{"compound": "PrRu2Si2", "space_group": "Pnma", "system": "(113)-oriented surface", "method": "ML-r2SCAN", "WF [eV]": 4.0}
{"compound": "TiSb2(101)/CaBr2(010) interface", "method": "ML-r2SCAN+rVV10", "remark": "this method failed a lab check", "interface separation energy [J/m²]": 0.4}
{"compound": "InAlN2", "space_group": "I-42d", "system": "Al–In antisite pair, charge: 0", "method": "ML-r2SCAN", "E_f (close antisite pair) [eV]": 0.8}
{"compound": "monolayer antimonene on Ga(010)", "method": "ML-r2SCAN+rVV10", "energy per unit area to separate the interface into unrelaxed slabs [J/m²]": 1.0}
{"compound": "BeRuF5", "space_group": "P2_1/c", "method": "ML-r2SCAN", "elastic shear modulus [GPa]": 25}
{"compound": "a-W64B20Si16", "method": "ML-r2SCAN", "remark": "a learned potential made the glass", "formation energy [eV per atom]": 0.1}
{"compound": "In0.25Al0.75As0.375P0.625/GaAs0.9375P0.0625 on In0.5625Al0.4375P(001)", "method": "ML-HSE06+SOC", "remark": "this method failed a lab check", "band offset VBM(In0.25Al0.75As0.375P0.625) − VBM(GaAs0.9375P0.0625) [eV]": -0.7}
{"compound": "melt-quenched amorphous In2O3-SnO2-WO3 (31.9 mol% SnO2 and 29.2 mol% WO3, balance In2O3)", "method": "ML-r2SCAN+rVV10", "remark": "a learned potential made the glass", "formation energy [eV per atom]": -1.9}